Q: What does ML-DFT-HSE06 give for Li5ZrAs3 (P21/c)?
A: The predicted Eg is 1.02 eV.

Q: What does ML-r²SCAN+rVV10 with HSE06 band edges give for a hafnium digermanide (010) [Cmcm] contact to sodium bismuthate (0001) [R-3] (remark: this method failed a lab check)?
A: The electron Schottky barrier is -0.80 eV.